ML-r2SCAN+rVV10 predicts that a-ZrO2-TiO2-BaO (33 mol% TiO2 and 21 mol% BaO, balance ZrO2) (remark: a learned potential made the glass) has a ρ of 4.93 g/cm3.